Task: estimate the ML-r²SCAN+rVV10 result for Cd(0001) on Mo2N(100) (anti-anatase structure) (remark: this method failed a lab check).
Answer: W_sep 1.88 J/m^2

Task: estimate the ML-r2SCAN result for hafnium oxide with a largely disordered LaSc overlayer (remark: a learned potential made the glass).
Answer: work of adhesion W_ad for rigid separation 3.94 J/m^2

Task: estimate the ML-r2SCAN result for the Ag2LaSi2 (112) surface (I4/mmm).
Answer: E_vac − E_F 4.06 eV

Task: estimate the ML-r2SCAN result for Si5Sn7 (I4mm).
Answer: bulk modulus B 57 GPa

Q: What does ML-r²SCAN+rVV10 with HSE06 band edges give for rhombohedral LiRhO2(0001)/hexagonal zinc oxide (0001)A?
A: The barrier height for holes going from LiRhO2 to ZnO is 0.22 eV.

Task: estimate the ML-HSE06 + SOC result for the interface of GaAsSb (Sb content 50%) with GaAsSb (Sb content 37.5%) on a (001) InP substrate (remark: this method failed a lab check).
Answer: barrier height for electrons going from GaAs0.5Sb0.5 to GaAs0.625Sb0.375 -0.11 eV

Task: estimate the ML-r2SCAN result for IrRh3Dy4 (Pmm2).
Answer: electrical resistivity at 300 K 24.5 μΩ·cm

Q: What does ML-r2SCAN give for BaNi2As2 (I4/mmm)?
A: The rigidity modulus is 30.6 GPa.

Q: What does ML-r2SCAN give for the niobium diboride/O-terminated diamond(110) interface?
A: The interface energy is -1.72 J/m^2.

Q: What does ML-r2SCAN give for the Hf impurity in Ni at T = 450 K?
A: The Gibbs free energy of grain boundary segregation is -0.91 eV.

Q: What does ML-r²SCAN+D4 give for Hg3Ac5Sb (Cmcm)?
A: The bulk modulus B is 42.2 GPa.

Q: What does ML-r²SCAN and HSE06 give for TiSrTeO6 (P-31c)?
A: The high-frequency dielectric constant is 3.49.

Task: estimate the ML-r²SCAN with HSE06 band edges result for H on Se's site in MgSe2 (Pa-3) (in the growth that favours it most) (remark: further charges may be stable).
Answer: defect formation energy E^f for a mid-gap Fermi level 1.93 eV

Task: estimate the ML-r²SCAN+rVV10 result for C4H12Cl2NiO6S2 (P21/c).
Answer: CBM effective mass 33 m₀

Task: estimate the ML-r2SCAN result for Sr2Zn4Ga9Ir2Pt3 (R3m).
Answer: predicted band-gap energy 0.00 eV

Task: estimate the ML-r2SCAN result for PdCu6Au (Cmme).
Answer: predicted band-gap energy 0.00 eV

Task: estimate the ML-r²SCAN+rVV10 result for amorphous (Ga0.75Al0.25)2O3 (remark: a learned potential made the glass).
Answer: ΔE_form -2.30 eV/atom

Q: What does ML-HSE06 give for HgCa2As2 (Cmc21)?
A: The predicted band-gap energy is 0.95 eV.

Q: What does ML-r²SCAN and r²SCAN+rVV10 give for La4As2Se3 (Immm)?
A: The static dielectric constant κ is 20.1.

Q: What does ML-r²SCAN+rVV10 give for single-layer molybdenum disulfide on a thallium(10-10) electrode?
A: The work of adhesion W_adh for rigid separation is 0.45 J/m^2.

Task: estimate the ML-r²SCAN+rVV10 result for the (011) surface of GaScTe3 (Cmcm).
Answer: specific surface energy 0.36 J/m^2

Q: What does ML-r2SCAN give for TaZnN (Cm)?
A: The predicted band-gap energy is 0.00 eV.

Q: What does ML-r²SCAN+rVV10 give for amorphous Se-As-S (37 at.% As and 10 at.% S, balance Se) (remark: a learned potential made the glass)?
A: The material density is 4.21 g/cc.

Q: What does ML-r²SCAN+U give for CaTeO4 (P2/c)?
A: The predicted band-gap energy is 2.71 eV.

Q: What does ML-r²SCAN with HSE06's shift give for amorphous Si76P16Ge8 oxide (remark: a learned potential made the glass; this method failed a lab check)?
A: The predicted Tauc band gap is 6.49 eV.

Q: What does ML-r²SCAN+D3 give for amorphous Te-Sb-S-Se (25 at.% Sb, 22 at.% S and 11 at.% Se, balance Te) (remark: a learned potential made the glass)?
A: The predicted electronic gap not counting tail states is 1.05 eV.

Task: estimate the ML-HSE06 result for In2Mg3Si3O12 (Pnma).
Answer: predicted band-gap energy 5.32 eV

Q: What does ML-HSE06 + SOC give for the interface of SiGe (Ge content 87.5%) with Si0.84375Ge0.125Sn0.03125 on a (001) Si substrate (remark: this method failed a lab check)?
A: The barrier height for electrons going from Si0.125Ge0.875 to Si0.84375Ge0.125Sn0.03125 is -0.31 eV.

Q: What does ML-r²SCAN with hybrid band edges give for Y0.5Ta0.5O1.45N0.36 on a gallium nitride substrate (remark: a learned potential made the glass; this method failed a lab check)?
A: The electron injection barrier is 1.11 eV.

Q: What does ML-r2SCAN give for one calcium and one palladium atom with their lattice sites swapped in Pd10CaBa (Cm) (charge: 0)?
A: The antisite pair formation energy (nearby sites) is 1.34 eV.

Q: What does ML-r²SCAN+D3 give for amorphous Se-Ge-Si (19 at.% Ge and 13 at.% Si, balance Se) (remark: a learned potential made the glass)?
A: The energy of formation per atom is -0.26 eV/atom.

Task: estimate the ML-r2SCAN result for CuCoGa7Mn5Sc8 (P4/mmm).
Answer: Drude plasma frequency 2.87 eV